Task: estimate the ML-HSE06 result for Ga2OF4 (space group P-3c1).
Answer: high-frequency relative permittivity 2.54

Task: estimate the ML-HSE06 result for Ti2SiTe2 (space group P-3c1).
Answer: predicted VBM–CBM gap 0.00 eV

Task: estimate the ML-r2SCAN+U result for Cu2Pd3O5 (space group P42/m).
Answer: predicted VBM–CBM gap 0.54 eV

Q: What does ML-r2SCAN with HSE06 band edges give for the interface between Ta2B and InGaP2(001) (remark: this method failed a lab check)?
A: The n-type SBH is 0.75 eV.

Q: What does ML-r²SCAN give for a Cu2WO4(111) slab (space group I-42d)?
A: The surface formation energy is 0.33 J m⁻².

Task: estimate the ML-r2SCAN+U result for Zr2Ti3Si4O18 (space group I4).
Answer: electron effective mass m* 9.5 m_e

Task: estimate the ML-r²SCAN result for InGa8PdAu14 (space group I4/mmm).
Answer: intraband plasma frequency 5.66 eV

Task: estimate the ML-r2SCAN+rVV10 result for amorphous Zr85Zn15 at 2.911 g/cm³ (remark: a learned potential made the glass).
Answer: modulus of elasticity 103 GPa